A fitted model's guesses for real and hypothetical materials:

formula; method; remark; n-type barrier height [eV]
NbZn3 contact to CdTe (110); ML-r2SCAN with HSE06 band edges; this method failed a lab check; 0.2
Zr3Au contact to AlSb (001); ML-r2SCAN with HSE06 band edges; this method failed a lab check; 0.8
NbRh3 contact to 3C-SiC (110); ML-r2SCAN with HSE06 band edges; this method failed a lab check; 0.8
W5Si3 contact to Si (001), with segregated Te; ML-r2SCAN with HSE06 band edges; this method failed a lab check; 0.5
TaNi2Ga contact to 6H-SiC (000-1); ML-r2SCAN with HSE06 band edges; this method failed a lab check; 1.1
HfPt3 contact to N-terminated diamond (001); ML-r2SCAN with HSE06 band edges; this method failed a lab check; 3.4
TiP on InAlAs2(001); ML-r2SCAN with HSE06 band edges; this method failed a lab check; 0.6
Ti3Pd5 contact to InAlAs2 (001); ML-r2SCAN with HSE06 band edges; this method failed a lab check; 0.5
Ca5Si3 contact to 4H-SiC (0001); ML-r2SCAN with HSE06 band edges; this method failed a lab check; 1.1
Pd5B2 contact to BAs (001); ML-r2SCAN with HSE06 band edges; this method failed a lab check; 1.4
TaV2 on Si(001), with segregated C; ML-r2SCAN with HSE06 band edges; this method failed a lab check; 0.5
PtSn contact to 6H-SiC (0001); ML-r2SCAN with HSE06 band edges; this method failed a lab check; 1.5
Pt3In contact to Si (110), with segregated Te; ML-r2SCAN with HSE06 band edges; this method failed a lab check; 0.5
NbAu2 on InGaP2(001); ML-r2SCAN with HSE06 band edges; this method failed a lab check; 0.8
MgAu on Si(001); ML-r2SCAN with HSE06 band edges; this method failed a lab check; 0.5
V contact to ZnO (0001); ML-r2SCAN with HSE06 band edges; this method failed a lab check; -0.6
ReSi contact to O-terminated diamond (001); ML-r2SCAN with HSE06 band edges; this method failed a lab check; 3.1
Zr2Ag contact to c-BN (001); ML-r2SCAN with HSE06 band edges; this method failed a lab check; 3.1
PdH on Si(111); ML-r2SCAN with HSE06 band edges; this method failed a lab check; 0.6
PdSb contact to GaAs (001); ML-r2SCAN with HSE06 band edges; this method failed a lab check; 0.8
NbB on O-terminated diamond(001); ML-r2SCAN with HSE06 band edges; this method failed a lab check; 3.5
OsO2 contact to GaSb (110); ML-r2SCAN with HSE06 band edges; this method failed a lab check; 0.4
NiSi2 on 6H-SiC(000-1); ML-r2SCAN with HSE06 band edges; this method failed a lab check; 1.0
CaSi2 contact to GaAs (001); ML-r2SCAN with HSE06 band edges; this method failed a lab check; 0.4